Surrogate-model predictions

| Compound | Functional | Remark | Interfacial work of separation [J m-2] |
|---|---|---|---|
| Ba (110)/WO$_{3}$ (001) | estimated r²SCAN+rVV10 | this method failed a lab check: a work of adhesion's change between two substrates | 2.57 |
| film of cubic Ti$_{2}$C (110) on monoclinic CuAl (11-2) | estimated r²SCAN+rVV10 | - | 4.07 |
| film of rhombohedral InF$_{3}$ (0001) on orthorhombic BaI$_{2}$ (001) | estimated r²SCAN+rVV10 | - | 0.67 |
| film of monoclinic MoO$_{2}$ (010) on C40 NbGe$_{2}$ (10-10) | estimated r²SCAN+rVV10 | - | 1.8 |
| Pm-3m TiIr3(111) on Pnma GdScO3(110) | estimated r²SCAN+rVV10 | this method failed a lab check: work of separation | 2.05 |
| Fd-3m MgSc2S4(100) on R-3 ZnTiO3(10-14) | estimated r²SCAN+rVV10 | - | 1.34 |
| film of fcc Pt (100) on trigonal NiTe$_{2}$ (0001) | estimated r²SCAN+rVV10 | - | 2.49 |
| film of cubic TiN (100) on proustite Ag$_{3}$AsS$_{3}$ (11-20) | estimated r²SCAN+rVV10 | this method failed a lab check: work of separation | 0.89 |
| film of orthorhombic Nb$_{5}$B$_{6}$ (010) on cubic MgAu (111) | estimated r²SCAN+rVV10 | - | 3.01 |
| film of B2 TiTc (111) on fluorite-type NiSi$_{2}$ (110) | estimated r²SCAN+rVV10 | - | 4.52 |
| film of rhombohedral Al$_{2}$O$_{3}$ (0001) on tetragonal CdAs$_{2}$ (100) | estimated r²SCAN+rVV10 | - | 1.03 |
| P4/nmm LaCuOSe(102) on Immm LiC(101) | estimated r²SCAN+rVV10 | - | 0.86 |
| NiAl (110)/LaInO$_{3}$ (010) | estimated r²SCAN+rVV10 | this method failed a lab check: a work of adhesion's change between two substrates | 2.4 |
| film of hexagonal Co (10-10) on C49 ZrSi$_{2}$ (021) | estimated r²SCAN+rVV10 | - | 3.62 |
| film of cubic SrO (100) on tetragonal Sr$_{2}$ZnN$_{2}$ (001) | estimated r²SCAN+rVV10 | - | 0.38 |
| film of L12 VRh$_{3}$ (100) on cubic HfW$_{2}$ (100) | estimated r²SCAN+rVV10 | - | 5.55 |
| Pm-3m AuZn(111) on Fm-3m NbN(100) | estimated r²SCAN+rVV10 | - | 1.62 |
| film of Heusler Co$_{2}$MnGe (110) on AlB2-type YSi$_{2}$ (10-10) | estimated r²SCAN+rVV10 | - | 3.07 |
| P63/mmc Os(10-10) on P4/mbm Nb3B2(111) | estimated r²SCAN+rVV10 | - | 6.23 |
| film of hexagonal LaZn$_{5}$ (0001) on orthorhombic Ag$_{2}$SeO$_{4}$ (001) | estimated r²SCAN+rVV10 | this method failed a lab check: work of separation | 1.91 |
| film of orthorhombic Y$_{3}$Ge$_{4}$ (001) on B2 TiRe (111) | estimated r²SCAN+rVV10 | - | 3.76 |
| CoAl (110)/CaO (110) | estimated r²SCAN+rVV10 | this method failed a lab check: a work of adhesion's change between two substrates | 1.52 |
| film of antifluorite Rh$_{2}$P (100) on hexagonal C (0001) | estimated r²SCAN+rVV10 | - | 1.28 |
| I4/mmm TaNi2(001) on Pm-3m CoGa(110) | estimated r²SCAN+rVV10 | - | 3.78 |
| film of perovskite Ti$_{3}$AlC (111) on fcc Al (110) | estimated r²SCAN+rVV10 | - | 3.04 |
| film of tetragonal YB$_{4}$ (001) on bcc Li (110) | estimated r²SCAN+rVV10 | - | 3.14 |
| film of C40 TaGe$_{2}$ (10-10) on cubic Ag$_{2}$O (110) | estimated r²SCAN+rVV10 | this method failed a lab check: work of separation | 3.14 |
| Immm V3B4(112) on Pnma PtSi(100) | estimated r²SCAN+rVV10 | - | 3.08 |
| film of tetragonal TiAlN$_{2}$ (001) [rock salt (100)] on tetragonal NbAs (103) | estimated r²SCAN+rVV10 | - | 2.14 |
| P63/mmc GaSe(0001) on C2/c MgGeO3(11-1) | estimated r²SCAN+rVV10 | - | 0.37 |
| film of cubic PdCu$_{3}$ (100) on cubic VN (100) | estimated r²SCAN+rVV10 | - | 1.99 |
| P63/mmc Tl(10-10) on Fm-3m PbSe(100) | estimated r²SCAN+rVV10 | this method failed a lab check: work of separation | 0.56 |